ML-DFT (r2SCAN) predicts that triclinic CuV4Tl2LaS11 (space group P1, #1) has a ΔE(VB1–VB2) of 0.126 eV.
ML-DFT (r2SCAN) predicts that CsLa(SeO4)2 (space group P-3) has a ΔE(VB1–VB2) of 0.000 eV.
ML-DFT (r2SCAN) gives Fr2BiPaO6 (space group Fm-3m) a ΔE(VB1–VB2) of 0.000 eV.
ML-DFT (r2SCAN) gives rhombohedral GaTa3P6O24 (space group R3, #146) a ΔE(VB1–VB2) of 0.001 eV.
ML-r²SCAN+rVV10 gives C22H26Br2N6Pd (space group P-1) a ΔE(VB1–VB2) of 0.052 eV.
ML-DFT (r2SCAN) gives hexagonal B10O9N4 (space group P-6, #174) a ΔE(VB1–VB2) of 0.010 eV.
ML-DFT (r2SCAN) gives tetragonal AlCo7O12 (space group P-42_1c, #114) a ΔE(VB1–VB2) of 0.002 eV.
ML-DFT (r2SCAN) predicts that monoclinic SrNa2P2O7 (space group C2/c, #15) has a ΔE(VB1–VB2) of 0.002 eV.
ML-r²SCAN+rVV10 gives monoclinic C6H6NO6PNi (space group P2_1/m, #11) a ΔE(VB1–VB2) of 0.014 eV.
ML-r²SCAN+rVV10 predicts that monoclinic C14H8Cu2Ta6O (space group C2/c, #15) has a ΔE(VB1–VB2) of 0.008 eV.
ML-DFT (r2SCAN) predicts that triclinic Mg4CsAsP2 (space group P1, #1) has a ΔE(VB1–VB2) of 0.054 eV.
ML-r²SCAN+rVV10 gives rhombohedral GaP2 (space group R3, #146) a ΔE(VB1–VB2) of 0.088 eV.